Machine-learning estimates for materials that may not exist (not calculations):

At the ML-r²SCAN level, Ta<sub>4</sub>Ti<sub>2</sub>Ba<sub>7</sub>O<sub>21</sub> (space group R-3m) (at 300 K) shows an isochoric heat capacity of 2.38 MJ/(m³ K).

According to ML-r²SCAN+rVV10, ZrSnO<sub>3</sub> (space group Fmm2) (at 300 K) has an isochoric heat capacity of 2.26 MJ/(m³ K).

At the ML-r²SCAN level, TaPdF<sub>7</sub> (space group Pa-3) (at 300 K) shows an isochoric heat capacity of 2.44 MJ/(m³ K).

At the ML-r²SCAN level, HfYbNaO<sub>4</sub> (space group Pnma) (at 300 K) shows an isochoric heat capacity of 2.59 MJ/(m³ K).

According to ML-r²SCAN+rVV10, KBGeS4 (space group I-4) (at 300 K) has an isochoric heat capacity of 1.51 MJ/(m³ K).

According to ML-r²SCAN+rVV10, C8H4AuN4NiS4 (space group P42/mmc, no. 131) (T/K = 300) has an isochoric heat capacity of 1.45 MJ/(m³ K).

According to ML-r²SCAN, Ga<sub>6</sub>CuAsS<sub>5</sub> (space group P31m) (at 300 K) has an isochoric heat capacity of 1.79 MJ/(m³ K).

At the ML-r²SCAN+U level, double perovskite MoCoBa<sub>2</sub>O<sub>6</sub> (at 300 K) shows an isochoric heat capacity of 2.55 MJ/(m³ K).

At the ML-r²SCAN level, RaSiF<sub>6</sub> (space group P-1) (at 300 K) shows an isochoric heat capacity of 2.40 MJ/(m³ K).

According to ML-r²SCAN+U, iron(II) dihydrogen diphosphate (space group C2/c) (at 300 K) has an isochoric heat capacity of 2.20 MJ/(m³ K).

At the ML-r²SCAN level, CdHAsO<sub>3</sub> (space group R-3) (at 300 K) shows an isochoric heat capacity of 2.06 MJ/(m³ K).

According to ML-r²SCAN, K4NaF5 (space group R-3m) (at 300 K) has an isochoric heat capacity of 2.24 MJ/(m³ K).